Estimates for ideal, clean interfaces

P4/nmm LaCuOSe(102)/P4/nmm SrHCl(001) interface by ML-estimated r2SCAN+rVV10 -> interfacial work of separation 0.61 J/m2
Cu(001) on Ti2N(110) (anti-rutile structure) by ML-estimated r2SCAN+rVV10 (remark: this method has passed no lab check, and failed one on pairs that react) -> interfacial work of separation 3.28 J/m2
Cmc21 Si2N2O(110)/R-3m CdCN2(01-12) interface by ML-estimated r2SCAN+rVV10 -> interfacial work of separation 1.62 J/m2
Fm-3m LaH2(111)/P6/mmm Li3N(10-10) interface by ML-estimated r2SCAN+rVV10 (remark: this method failed a lab check: work of separation) -> interfacial work of separation 0.94 J/m2
R3m Sb2TeSe2(0001) on R-3c AlF3(01-12) by ML-estimated r2SCAN+rVV10 -> interfacial work of separation 0.21 J/m2
Pnma Cr3C2(101) on I4/mmm Sr2ZnN2(110) by ML-estimated r2SCAN+rVV10 (remark: this method failed a lab check: work of separation) -> interfacial work of separation 1.81 J/m2
Im-3m K(100) on P63mc GaN(11-20) by ML-estimated r2SCAN+rVV10 (remark: this method failed a lab check: work of separation) -> interfacial work of separation 0.82 J/m2
Pnma K2SO4(001)/I41/amd ThCl4(100) interface by ML-estimated r2SCAN+rVV10 -> interfacial work of separation 0.17 J/m2
Pnma LaYO3(100)/Pnma LaScO3(001) interface by ML-estimated r2SCAN+rVV10 -> interfacial work of separation 2.66 J/m2
F-43m InP(110)/Fd-3m MgRh2O4(110) interface by ML-estimated r2SCAN+rVV10 -> interfacial work of separation 2.52 J/m2
Fm-3m TiC(100)/P4/nmm LaOBr(001) interface by ML-estimated r2SCAN+rVV10 (remark: this method failed a lab check: work of separation) -> interfacial work of separation 0.38 J/m2
Pm-3m TbHg(110) on P2/c InTaO4(010) by ML-estimated r2SCAN+rVV10 (remark: this method failed a lab check: work of separation) -> interfacial work of separation 2.36 J/m2
Nb(110)–La2SiO5(100) interface by ML-estimated r2SCAN+rVV10 (remark: this method failed a lab check: a work of adhesion's change between two substrates) -> interfacial work of separation 1.48 J/m2
Im-3m V(110)/P2/c Lu2WO6(001) interface by ML-estimated r2SCAN+rVV10 (remark: this method failed a lab check: work of separation) -> interfacial work of separation 3.4 J/m2
Fm-3m KBr(100)/Cc Cu2GeSe3(010) interface by ML-estimated r2SCAN+rVV10 -> interfacial work of separation 0.22 J/m2
Pm-3m YAg(110)/P-31m SrSb2O6(11-20) interface by ML-estimated r2SCAN+rVV10 (remark: this method failed a lab check: work of separation) -> interfacial work of separation 4 J/m2
P43212 Cu2S(100)/F-43m AlP(110) interface by ML-estimated r2SCAN+rVV10 -> interfacial work of separation 0.92 J/m2
Zn(0001)–BiOCl(001) interface by ML-estimated r2SCAN+rVV10 (remark: this method failed a lab check: a work of adhesion's change between two substrates) -> interfacial work of separation 0.27 J/m2
Fd-3m HfW2(100)/I4/mmm Sr2ZnN2(001) interface by ML-estimated r2SCAN+rVV10 (remark: this method failed a lab check: work of separation) -> interfacial work of separation 2.54 J/m2
Pm-3m LuPd(110) on Pa-3 PdAs2(110) by ML-estimated r2SCAN+rVV10 -> interfacial work of separation 2.76 J/m2
R-3c Ba3W2O9(01-12)/Pca21 HfO2(110) interface by ML-estimated r2SCAN+rVV10 -> interfacial work of separation 0.99 J/m2
P-3m1 CaI2(0001)/Pbcn Rh2O3(100) interface by ML-estimated r2SCAN+rVV10 -> interfacial work of separation 0.53 J/m2
CuZn(110) on B-ended ZrB2(0001) (aluminium diboride structure) by ML-estimated r2SCAN+rVV10 (remark: this method has passed no lab check, and failed one on pairs that react) -> interfacial work of separation 3.66 J/m2
Fm-3m DyH2(111)/Immm V3B4(001) interface by ML-estimated r2SCAN+rVV10 -> interfacial work of separation 2.73 J/m2